These calculated values have been blurred a little, so none is exact.

If you need the E_m (3D) for Fe hopping between interstitial positions in zincblende indium(III) phosphide (F4̄3m, +2 charge state, unpaired electrons: 4), approximate r²SCAN gives about 1.24 eV.
The segregation energy with respect to a bulk site for the gallium dopant on germanium site 11 (surrounded by 4 Ti, 2 Ge and 1 Si) in an amorphous Ti₀.₅₀(Si,Ge)0.50 contact layer on Si₀.₅Ge₀.₅ (wide sample 4), according to approximate HSE06 + SOC, is -0.82 eV.
Here the E_b for neutral defects (energy released on pairing) for As on Si's site next to Be on Si's site in 4H-SiC (P63mc) is given by approximate HSE06 as 3.25 eV.
Entry for Si₀.₅Ge₀.₅ on (111) Si with Se substitution for either Ge or Si at the interface (sheet concentration of 1.95×10¹⁴ atoms/cm²) (remark: the alloy is an ordered stand-in): approximate r²SCAN segregation energy E_seg from the Si₀.₅Ge₀.₅ interior = about -0.05 eV.
Note that the approximate r2SCAN+rVV10 with HSE06 band edges hole barrier height for P-3m1 HfTe2(0001) on P-1 Fe3Al2Si3(001) (remark: this method failed a lab check: a barrier's change between two metals on one substrate) is about 0.87 eV.
The metastable double donor level (2+/+) above E_v for a Nb–vacancy defect pair (Nb_Sn–Vac_O) in rutile stannic oxide, according to approximate r²SCAN, is about 1.3 eV.
Note on the I4̄2d SiO₂ (110)/P6₃mc ZnS (0001)A [4H polytype] heterojunction: conduction-band edge of SiO₂ above that of ZnS with approximate r2SCAN+rVV10 with HSE06 band edges is 2.38 eV.
The double acceptor level (-/2-) above E_v for Ga on Al's site next to interstitial H in α-Al2O3 (R-3c) (remark: some electrons of Ga_Al–H_i(-2) may be the host's own), according to approximate HSE06, is about 7.64 eV.
Approximate HSE06 + SOC predicts the valence-band edge of AlAs₀.₉₃₇₅P₀.₀₆₂₅ above that of AlAs₀.₈₁₂₅P₀.₁₈₇₅ for AlAs0.9375P0.0625/AlAs0.8125P0.1875 on GaAs(001) to be about -0.03 eV.
This section concerns a H interstitial defect (Hᵢ) in zincblende zinc(II) sulfide, whose transition level (+/-) above E_v in approximate HSE06 is about 2.36 eV.
In the case of the GaAs/Ge(001) heterojunction with Al replacing an interfacial Ge atom (sheet concentration of 1.55×10¹⁴ atoms/cm²), the site energy w.r.t. the main interface site (substitutional, bulk-like Ge) from approximate r²SCAN is 0.67 eV.
System: a C–Si defect pair (C_Ga–Si_Ga) in wurtzite gallium(III) nitride (P6₃mc); functional: approximate r²SCAN; double donor level (2+/+) above E_v: 1.7 eV.
